formula & space group & theory & result \\
\hline
C$_{16}$H$_{12}$N$_{2}$BaO$_{8}$S$_{4}$ & No. 2 & ML-r²SCAN+rVV10 & gap to the next-higher conduction band 0.1 eV \\
ScZr$_{5}$ & No. 12 & ML-r²SCAN & elastic stiffness constant C$_{12}$ 59 GPa \\